Surrogate-model predictions

zircon-type HfSiO4, nearest-neighbor pair of Re on the Si site and N at an O site by estimated HSE06 -> binding energy (positive if they attract) (N_O(0) + Re_Si(+2) → N_O–Re_Si(+2)) 2.13 eV
monoclinic HfO2, Y_Hf-V_Hf complex by ML-estimated HSE06 (remark: shallow levels aren't counted) -> transition level above valence band (0/-1) 1.11 eV
α-quartz SiO2, complex of a silver atom occupying a silicon site and tellurium substituting for oxygen by ML-predicted HSE06 -> defect-pair binding energy for Ag_Si(-2) + Te_O(0) → Ag_Si–Te_O(-2) 2.46 eV
cubic Y2O3, 1NN complex of a single Mn atom replacing Y with one N atom in place of a host O atom by ML-HSE06 (remark: shallow levels aren't counted) -> transition level for -1/-2 relative to the VBM 3.32 eV
bixbyite In2O3, Mn interstitial beside Cd replacing an In atom by ML-estimated HSE06 (remark: shallow levels aren't counted) -> transition level above valence band (+2/+1) 1.82 eV
rutile SnO2, 1NN complex of P occupying one O site with Na at a site normally held by Sn by ML-HSE06 -> complex binding energy with E_F at the conduction band's bottom 0.74 eV
alpha-quartz GeO2, Ca at a site normally held by Ge and S occupying one O site side by side by estimated HSE06 -> binding energy (positive if they attract) (Fermi level at mid-gap) 1.98 eV
ZnS, substitutional Ge on the Zn sublattice diffusing with a Zn vacancy with charge 0, zinc-blende by ML-predicted HSE06 -> rate-limiting migration barrier 1.86 eV
zinc-blende CdTe, F on the Te site paired with a Te vacancy in the +3 charge state by ML-predicted r2SCAN -> migration barrier 1.1 eV
hexagonal La2O3, nearest-neighbor pair of a La vacancy and P on the O site by ML-estimated HSE06 -> binding energy, neutral complex from neutral partners 6.72 eV
HfZrO4 (Pc), complex of substitutional Mg on the Zr sublattice and a vacancy on the O site, an ordered alloy by surrogate HSE06 -> fixed-charge binding energy for Mg_Zr(0) + v_O(+2) → Mg_Zr–v_O(+2) 1.35 eV
zinc-blende GaAs, C_i-K_i pair by ML-HSE06 (remark: shallow levels aren't counted) -> transition level above valence band (+1/0) 0.81 eV
wurtzite AlN, Mn_Al substitution paired with a tin atom occupying an aluminum site by ML-HSE06 (remark: shallow levels aren't counted) -> ε(+3/+2) above the valence band maximum 0.08 eV
CaF2 (Fm-3m), interstitial In diffusion, fluorite-type, charge +1 by ML-estimated r2SCAN -> kinetic barrier to long-range diffusion 1.22 eV
InGaZnO4 (P2/m), Al on Zn's site next to interstitial Cr, an ordered alloy by ML-HSE06 -> neutral binding energy 0.12 eV
4H-SiC (P6$_3$mc, No. 186), pair made of a substitutional Te impurity at the Si site and a substitutional vanadium impurity at the Si site by surrogate HSE06 hybrid DFT -> binding energy of the complex (> 0 is attractive) for (Te$_{Si}$-vanadium$_{Si}$)[3+] from Te$_{Si}$[2+] + vanadium$_{Si}$[+] -0.68 eV
zinc-blende InP, nearest-neighbour configuration of the In vacancy and Hf occupying one In site by estimated HSE06 -> binding energy (positive if they attract) (Fermi level at mid-gap) 0.77 eV
monoclinic Ga2O3, complex of Ti at a Ga site and an extra, interstitial H atom by surrogate HSE06 -> energy gain upon Ti_Ga(+1) + H_i(+1) → Ti_Ga–H_i(+2) -0.39 eV
cubic BN, lutetium on the boron site paired with an antimony atom occupying a boron site by ML-HSE06 (remark: shallow levels aren't counted) -> ε(-1/-2) referenced to the valence band edge 5.62 eV
zinc-blende SiGe, Au on the Ge site next to In substituting for Ge, an ordered alloy by ML-predicted HSE06 -> charge-conserving binding energy for Au_Ge(0) + In_Ge(-1) → Au_Ge–In_Ge(-1) 0.25 eV
diamond cubic Si (Fd-3m), N on Si's site next to interstitial Si by estimated HSE06 -> energy released by the reaction N_Si(-1) + Si_i(0) → N_Si–Si_i(-1) 3.81 eV
wurtzite ZnO, K-on-Zn substitution immediately neighbouring P on the Zn sublattice by ML-HSE06 (remark: shallow levels aren't counted) -> transition level above valence band (+2/0) 2.15 eV
monoclinic ZrO2, Ta_Zr-K_i complex by ML-HSE06 -> E_B (neutral) 0.33 eV
BeO (P63mc), interstitial Mo diffusion, wurtzite, charge +4 by estimated r2SCAN -> migration enthalpy 2.74 eV
Cu2O, interstitial Hf in charge state 0, cuprite by surrogate r2SCAN -> kinetic barrier to long-range diffusion 0.78 eV
zinc-blende AlAs, interstitial N atoms in charge state +2 by estimated r2SCAN -> migration barrier 1.69 eV
bixbyite Sc2O3, interstitial Be atom, q = +2 by surrogate HSE06 -> migration barrier 1.58 eV
alpha-Al2O3 (R-3c), nearest-neighbor pair of beryllium replacing an aluminum atom and a B_Al substitution by surrogate HSE06 (remark: shallow levels aren't counted) -> position of the -1/-3 level above the VBM 7.69 eV
zinc-blende ZnTe, Sn occupying one Zn site as a nearest neighbour of C at a site normally held by Zn by surrogate HSE06 (remark: shallow levels aren't counted) -> depth of the 0/-2 level below the CBM 0.39 eV
diamond, +1 state of C-site S with an adjacent C vacancy by ML-HSE06 -> activation energy for migration 8.08 eV
rock-salt MgO, In on Mg's site next to interstitial Co by estimated HSE06 -> binding energy evaluated at the conduction band's bottom 0.69 eV
In0.5Ga0.5As, with In and Ga in alternate (001) planes (the real alloy is mostly random), complex of lithium on the indium site and titanium in place of one indium atom by ML-predicted HSE06 -> binding energy in the neutral charge state 0.99 eV